Estimates, from a fitted model

For each compound: ML-estimated thermal conductivity [W/(m K)]; ML-estimated T_m [kelvin]; ML-estimated bulk modulus [gigapascals]
Mg8SiSn3 3.84 1129 44.9
NaLi2YbF6 2.56 1185 59
S5Sb2 1.70 681 18.3
Nd2GeLa2O8 1.66 2060 136
TiSm2Sn2O9 1.90 1898 170
TbYbO3 (Pnma) 3.19 2594 156
LiSrBi 2.24 1334 33.7
Tb6Zn23 23.8 1216 76
SmCr2SbO9 2.62 1298 56
SrAl2GeS6 1.09 1267 40.5
Nd2YHf2BiO10 1.08 2094 145
Sc5Se2Si2 3.64 1998 91
Sr3CdTa2O9 2.03 2131 140
RbCl0.75I0.25O4 1.07 566 17.5
Ba1.724H2.367O0.08Cl (P-3m1) 1.77 1079 30.1
NdSbP2O 2.72 1331 68